Sr2BiOsO6 in No. 14
functional: ML-r2SCAN meta-GGA
K_0: 136 GPa

C14H6N2O4 in No. 2
functional: ML-r2SCAN+rVV10
estimated energy band gap: 1.97 eV

Nb4BaGa2P in No. 187
functional: ML-r2SCAN meta-GGA
plasma energy: 3.10 eV

β-Al0.75Ga1.25O3/β-Al1.5Ga0.5O3 heterostructure, strained to β-Al0.5Ga1.5O3 (001)
functional: an ML model of a dielectric-dependent hybrid with spin–orbit coupling
remark: this method failed a lab check
valence-band offset (β-Al0.75Ga1.25O3 minus β-Al1.5Ga0.5O3): 0.23 eV

tantalum (110)–divanadium carbide (111) (ζ-Fe2N structure) interface
functional: ML-r2SCAN+rVV10
remark: this method failed a lab check
work of separation: 4.56 J/m^2

Cr(110) on YF3(010) (β-YF3 structure)
functional: ML-r2SCAN+rVV10
remark: this method failed a lab check
work of separation: 0.65 J/m^2

iridium (001)–hafnium silicate (101) (zircon structure) interface
functional: ML-r2SCAN+rVV10 with HSE06 band edges
n-SBH: 3.95 eV

Si0.21875Ge0.78125/Si0.1875Ge0.8125 heterostructure, strained to Si0.78125Ge0.21875 (001)
functional: ML-HSE06 with spin–orbit coupling
remark: this method failed a lab check
conduction-band offset (Si0.1875Ge0.8125 minus Si0.21875Ge0.78125): 0.01 eV

C6H20CuMnO16(001) slab in No. 2
functional: ML-r2SCAN+U+rVV10
IP: 5.29 eV

K(NF3)Br in No. 11
functional: ML-r2SCAN+rVV10
K_0: 15.1 GPa

MgZrN2 in I41/amd
functional: ML-HSE06 hybrid DFT
high-frequency relative permittivity: 7.41

1L tin diselenide supported on yttrium (0001)
functional: ML-r2SCAN+rVV10 with HSE06 band edges
remark: this method failed a lab check
n-SBH: 0.27 eV

AgAlSi2S6 in No. 43, Cl-for-S substitution, in the growth regime where the defect forms most readily
functional: ML-r2SCAN with HSE06 band edges
remark: further charges may be stable
ΔH_f (E_F = E_VBM + E_g/2): 1.26 eV

PrYTe3(0001) slab in No. 166
functional: ML-r2SCAN+U+rVV10
remark: 4f levels left out
IP: 6.25 eV

Mo2TeP in P-6m2, (11-22) surface
functional: ML-DFT (PBEsol)
surface formation energy: 1.20 J/m^2

glassy In0.48Ga0.4Zr0.12O1.56
functional: ML-r2SCAN+rVV10
remark: a learned potential made the glass
formation energy relative to the pure elements: -2.11 eV/atom